compound; symmetry; case; method; result
film of Co(0001) on HfO2(101) (tetragonal zirconia structure); -; -; ML-r2SCAN+rVV10 with HSE06 band edges; n-type barrier height 2.47 eV
calcium molybdenum oxide (CaMoO4); C2/m, no. 12; (100) surface, from the bulk band edges; ML-hybrid DFT (HSE06); E_vac − E_VBM 8.96 eV
Zn3Sc3B3Te4Se8; Pnma, no. 62; -; ML-DFT (r2SCAN); static relative permittivity 11.3
strontium cobalt silicide (SrCo2Si2); I4/mmm, no. 139; -; ML-DFT (r2SCAN); enthalpy of formation -0.46 eV/atom